Predictions of a model fitted to DFT for real and hypothetical materials:

Pb₂CdO₂Cl₂ (C2/m), temperature: 300 K / ML-r2SCAN+rVV10 / lattice thermal conductivity (kL): 2.11 W/m·K
Sr₂Tl₂O₅ (P2₁2₁2₁), temperature: 300 K / ML-r²SCAN / lattice thermal conductivity (kL): 1.72 W/m·K
BaSiAl₂S₆ (P2₁), temperature: 300 K / ML-r²SCAN / lattice thermal conductivity (kL): 1.23 W/m·K
K₂Sr₈Te₉ (P2/m), temperature: 300 K / ML-r²SCAN / lattice thermal conductivity (kL): 3.52 W/m·K
BaSr2As2 (I4/mmm), at 300 K / ML-r²SCAN / lattice thermal conductivity (kL): 1.49 W/m·K
Tl₃AgTe₂ (P2₁/c), temperature: 300 K / ML-r2SCAN+rVV10 / lattice thermal conductivity (kL): 0.37 W/m·K
Ca₂Ni₃O₈ (C2/m), temperature: 300 K / ML-r2SCAN+U / lattice thermal conductivity (kL): 19.8 W/m·K
HfSeO₃ (C2/m), temperature: 300 K / ML-r2SCAN+rVV10 / lattice thermal conductivity (kL): 4.7 W/m·K
PdAl₃As₂Se₂ (P4̄m2), temperature: 300 K / ML-r²SCAN / lattice thermal conductivity (kL): 4.8 W/m·K
SrVH₂O (I4/mcm), temperature: 300 K / ML-r²SCAN / lattice thermal conductivity (kL): 10.8 W/m·K
AcBiO₄ (P2/c), temperature: 300 K / ML-r²SCAN / lattice thermal conductivity (kL): 4.8 W/m·K
AgBiSeS (P3̄m1), temperature: 300 K / ML-r²SCAN / lattice thermal conductivity (kL): 0.78 W/m·K
Ba₄Zn₂CO₈ (Cmmm), temperature: 300 K / ML-r²SCAN / lattice thermal conductivity (kL): 1.72 W/m·K
MnSn3(PO4)4 (Pm), at 300 K / ML-r2SCAN+U / lattice thermal conductivity (kL): 2.80 W/m·K
ZnB₂Se₄ (Fd3̄m), temperature: 300 K / ML-r²SCAN / lattice thermal conductivity (kL): 9.3 W/m·K
Tb₂S₃ (P3₁21), temperature: 300 K / ML-r2SCAN+rVV10 / lattice thermal conductivity (kL): 2.10 W/m·K
CsCuGeS4 (C2), at 300 K / ML-r²SCAN / lattice thermal conductivity (kL): 0.80 W/m·K
Rb2BeTiS4 (Fddd), at 300 K / ML-r2SCAN+rVV10 / lattice thermal conductivity (kL): 1.27 W/m·K
Ga₂BTe₃ (C2/m), temperature: 300 K / ML-r2SCAN+rVV10 / lattice thermal conductivity (kL): 6.7 W/m·K
SrCaMgP2 (Cmc21), at 300 K / ML-r2SCAN+rVV10 / lattice thermal conductivity (kL): 3.51 W/m·K
ZnSbAsO6 (P-31c), at 300 K / ML-r²SCAN / lattice thermal conductivity (kL): 7.2 W/m·K
AgAlAs₂Te₆ (C2), temperature: 300 K / ML-r2SCAN+rVV10 / lattice thermal conductivity (kL): 0.55 W/m·K
SrMg(SO4)2 (R-3), at 300 K / ML-r²SCAN / lattice thermal conductivity (kL): 2.22 W/m·K
ordered AlSb₀.₇₅As₀.₂₅ (I4̄2m), temperature: 300 K / ML-r2SCAN+rVV10 / lattice thermal conductivity (kL): 40 W/m·K
NaIn7Nb8F48 (R-3), at 300 K / ML-r²SCAN / lattice thermal conductivity (kL): 0.40 W/m·K
ordered Mg₀.₅Cd₀.₅SiP₂ (I4̄), temperature: 300 K / ML-r²SCAN / lattice thermal conductivity (kL): 13.4 W/m·K
Sr₆HoAl(BO₃)₆ (R3̄), temperature: 300 K / ML-r²SCAN / lattice thermal conductivity (kL): 2.32 W/m·K
Ca2Sn8Se3S7 (Cc), at 300 K / ML-r2SCAN+rVV10 / lattice thermal conductivity (kL): 0.71 W/m·K
MnFe₂O₃ (Cc), temperature: 300 K / ML-r²SCAN / lattice thermal conductivity (kL): 9.4 W/m·K
ZnCa2MgSi2O8 (P-3m1), at 300 K / ML-r²SCAN / lattice thermal conductivity (kL): 3.20 W/m·K
CsMg4AsP2 (P4/mmm), at 300 K / ML-r2SCAN+rVV10 / lattice thermal conductivity (kL): 3.6 W/m·K
Ba₂SiS₄ (Pnma), temperature: 300 K / ML-r2SCAN+rVV10 / lattice thermal conductivity (kL): 0.52 W/m·K